{"formula": "Cs2AgVSe4", "sg": "Fddd", "case": "(013)-oriented surface", "xc": "ML-r2SCAN+rVV10", "surface energy [J/m2]": 0.23}
{"formula": "Pt2Be2Zn", "sg": "I4/mmm", "case": "(110)-oriented surface", "xc": "an ML model of the study of adsorption in HSE06 (starting from r2SCAN's structures)", "adsorption energy of CO by HSE06 [eV]": -1.16}
{"formula": "BaSnS3", "sg": "Cmcm", "case": "(130)-oriented surface", "xc": "ML-r2SCAN+rVV10", "ionization energy [eV]": 4.89}
{"formula": "Ca0.5Pb0.5HfO3/Sr0.5Pb0.5HfO3 on PrScO3(001)", "xc": "an ML model of a dielectric-dependent hybrid with spin–orbit coupling", "remark": "this method failed a lab check", "electron barrier from the first layer into the second [eV]": -0.54}
{"formula": "W3MoReC5", "sg": "Pm", "case": "(10-1)-oriented surface", "xc": "an ML model of the study of adsorption in HSE06 (starting from r2SCAN's structures)", "adsorption energy of H by HSE06 [eV]": -1.17}
{"formula": "Hf3O5", "sg": "C2/m", "xc": "ML-r2SCAN", "shear modulus [GPa]": 92}
{"formula": "Sr2CuNbV6", "sg": "Cmcm", "xc": "ML-r2SCAN+U", "predicted band gap [eV]": 0.00}
{"formula": "TaNi3 contact on ZnS (001)", "xc": "ML-r2SCAN with HSE06 band edges", "remark": "this method failed a lab check", "electron barrier [eV]": 1.23}
{"formula": "C20H24N4O6", "sg": "P-1", "xc": "ML-r2SCAN+rVV10", "shear modulus [GPa]": 6.2}
{"formula": "TiNbS4", "sg": "P2/m", "case": "(001)-oriented surface", "xc": "ML-r2SCAN+rVV10", "work function [eV]": 5.61}
{"formula": "TlSeS", "sg": "Pnma", "xc": "ML-r2SCAN", "predicted band gap [eV]": 0.68}
{"formula": "C impurity in HCP Co at T = 600 K", "xc": "ML-r2SCAN", "free energy of segregation to grain boundaries [eV]": -0.56}